Estimates for ideal, clean interfaces

With surrogate r2SCAN+rVV10, we obtain for hexagonal Si₃N₄ (101̄0) on trigonal CaCd₂As₂ (0001) a work per unit area to separate the interface into two free surfaces of 1.54 J m-2.
With surrogate r2SCAN+rVV10, we obtain for WC-type ZrTe (101̄1) on orthorhombic BaAu₂P₄ (001) (remark: this method failed a lab check: work of separation) a work per unit area to separate the interface into two free surfaces of 2.52 J m-2.
Calculations on Ru(0001) on Ti-ended Ti2SnC(0001) (211 MAX structure) with surrogate r2SCAN+rVV10 (remark: this method has passed no lab check, and failed one on pairs that react) yield a reversible work per unit area to separate the interface into two free surfaces of 5.59 J m-2.
Calculations on rhombohedral Sr₂NBr (101̄4) on trirutile MgSb₂O₆ (101) with surrogate r2SCAN+rVV10 yield a work per unit area to separate the interface into two free surfaces of 1.45 J m-2.
Calculations on Cmcm YGe3(010) on R-3 Pd20Te7(01-12) with surrogate r2SCAN+rVV10 yield a work per unit area to separate the interface into two free surfaces of 2.93 J m-2.
With surrogate r2SCAN+rVV10, we obtain for Pnma Ru2Si(001) on Pnma Sr2Si(100) (remark: this method failed a lab check: work of separation) a work per unit area to separate the interface into two free surfaces of 1.95 J m-2.
With surrogate r2SCAN+rVV10, we obtain for fcc Pd (100) on orthorhombic RuSb₂ (101) (remark: this method failed a lab check: work of separation) a work per unit area to separate the interface into two free surfaces of 2.97 J m-2.
With surrogate r2SCAN+rVV10, we obtain for tetragonal Ti₂N (110) on trigonal Zr₅Te₆ (112̄0) a work per unit area to separate the interface into two free surfaces of 2.48 J m-2.